Estimates, from a fitted model

ML-estimated formation enthalpy [eV/atom]
ZnBSi = -0.02
DyOs<sub>2</sub> = -0.28
Sr2W3SeO12 = -2.38
InTe0.9801O0.0099 = -0.37
LuAgW<sub>2</sub>Se<sub>8</sub> [C2/m] = -0.67
TaW<sub>2</sub> = -0.05
Ir<sub>0.42</sub>Cr<sub>0.58</sub>O<sub>2</sub> = -1.52
Cs2KAlCO5 = -2.34
Sn<sub>2</sub>O = -0.84
KCo = 0.23
Yb<sub>2</sub>P<sub>3</sub>Cl<sub>21</sub> = -1.30
Ca<sub>0.06</sub>Ba<sub>0.94</sub>MgC<sub>2</sub>O<sub>6</sub> = -2.45
Ge6NiO13 [R-3] = -1.86
ClBr = -0.12
Ni<sub>2</sub>O = -0.62
SmK2RbCl6 = -2.42
Nb<sub>5</sub>Ru<sub>2</sub> = -0.23
CaCu<sub>3</sub>Te<sub>4</sub>H<sub>18</sub>O<sub>24</sub> = -1.18
MoBr<sub>4</sub>O = -0.88
Ce<sub>5</sub>Sb<sub>3</sub> = -1.06
SrSc<sub>2</sub>O<sub>4</sub> (strontium scandate) = -3.73
K<sub>4</sub>CuSO<sub>6</sub> = -1.84
Tl(AgTe)<sub>2</sub> = -0.16
YCa<sub>3</sub> = 0.01
SmSBr [P4/nmm] = -2.32
CN<sub>3</sub> = 0.59
Zr<sub>0.83</sub>Nd<sub>0.17</sub>O<sub>1.926</sub> = -3.79
CuZn<sub>13</sub> = -0.06
BaI<sub>2</sub>(N<sub>2</sub>O)<sub>2</sub> = -0.62
Na<sub>3</sub>CN<sub>2</sub> [P4<sub>2</sub>/mnm] = -0.44
AlV [Pm-3m] = -0.26
Ni<sub>3</sub>Si<sub>4</sub> = -0.39